{"compound": "InN0.75P0.0625Sb0.1875/CdxMg1−xSe (x = 0.5625) heterojunction (substrate: GaSb(001))", "method": "ML-HSE06+SOC", "remark": "this method failed a lab check", "valence band offset E_v(InN0.75P0.0625Sb0.1875) − E_v(Cd0.5625Mg0.4375Se) [eV]": 1.13}